{"formula": "ZrRu2/InGaP2 (001)", "xc": "ML-r²SCAN", "interface energy [J/m²]": -0.2}
{"formula": "HfTaAg", "sg": "P4/nmm, tetragonal", "xc": "ML-r²SCAN", "bulk modulus [GPa]": 140}
{"formula": "(011)-oriented AlTa3N6 surface", "sg": "Cmcm, orthorhombic", "xc": "ML-r²SCAN", "ionization potential [eV]": 6.0}
{"formula": "Zr5Al3C (10-11) contact on trigonal GeO2 (10-11)", "xc": "ML-r2SCAN+rVV10 with HSE06 band edges", "remark": "this method failed a lab check", "electron barrier [eV]": 0.2}
{"formula": "Y2MgSi2", "sg": "P4/mbm", "case": "(110) surface", "xc": "ML-r²SCAN", "surface energy [J/m2]": 1.5}
{"formula": "a-Si0.8La0.15Ta0.05Ox", "xc": "ML-r²SCAN", "remark": "a learned potential made the glass", "formation energy [eV/atom]": -3.0}
{"formula": "CaAuAs", "sg": "I41md, tetragonal", "xc": "ML-r²SCAN", "remark": "without LO-TO splitting", "highest zone-center phonon [cm-1]": 220}
{"formula": "Gd2(SnN2)3", "sg": "R-3c", "xc": "ML-r²SCAN", "electronic permittivity by r2SCAN": 7.5}
{"formula": "YGaO3/SrTiO3 on BaHf0.75Sn0.25O3(001)", "xc": "an ML model of a dielectric-dependent hybrid + spin-orbit coupling", "remark": "this method failed a lab check", "electron barrier from the first layer into the second [eV]": -1.5}
{"formula": "Pmmn Ag3Sn(100) on P21/m PbTi3O7(001)", "xc": "ML-r2SCAN+rVV10 with HSE06 band edges", "remark": "this method failed a lab check", "electron barrier [eV]": 0.8}
{"formula": "AlVF5", "sg": "P21/c", "xc": "ML-r2SCAN+U", "hole mass [m_e]": 27}
{"formula": "CaMoO4 (001)/RbLaO2 (10-11) interface", "xc": "ML-r2SCAN+rVV10 with HSE06 band edges", "valence offset (film less substrate) [eV]": -2.2}
{"formula": "SnMo2IrPd7Au", "sg": "P2/m, monoclinic", "xc": "ML-r²SCAN", "shear modulus [GPa]": 70}
{"formula": "Zn0.125Mg0.875S0.6875Se0.3125/GaAs on Ge(110)", "xc": "ML-HSE06 + spin-orbit coupling", "remark": "this method failed a lab check", "electron barrier from the first layer into the second [eV]": -0.4}
{"formula": "(001)-oriented CaLa2Cu surface", "sg": "P2/m, monoclinic", "xc": "ML-r²SCAN", "work function [eV]": 2.7}
{"formula": "TiCr2InNi2C3", "sg": "P63/mmc, hexagonal", "case": "neutral vacancy on the Ti sublattice (VTi), Ti-rich regime", "xc": "ML-r²SCAN", "formation energy [eV]": 4.8}